Estimates, from a fitted model

For each compound: ML-estimated linear coefficient of thermal expansion [10⁻⁶/K]; ML-estimated Debye temperature [K]
Zr₃AlCN is 7.4 537
TiGeO₄ is 6.9 675
Zr0.33Hf0.67N0.94 is 7.7 463
Na₅(PO₄)Se is 26 366
Pd₂O (palladium(I) oxide) is 10 252
BeS₂ is 12 562
Ba₆AgB₄P₃O₂₀ is 12 352
ZrSnO4 is 4.2 551
P₀.₀₅As₁.₉₅O₃ is 34 248
Be2FeCl6 is 21 239
NaFe₁.₄₆V₀.₅₄PO₁₂S₂ is 10 461
Al₅Ni₂ is 14 550
Cd₃N₂ (cadmium nitride) is 14 279
BaSn₀.₂₅Si₀.₇₅S₃ is 15 239
Sc₀.₅Al₀.₅N is 6.3 774
Sr₃N₂ (strontium nitride) is 16 292